A fitted model's guesses for materials that may not exist

With ML-DFT (r2SCAN), we obtain for Ti₄Cr₄Ga₃N₂ (I4̄m2) a bulk modulus K of 135 GPa.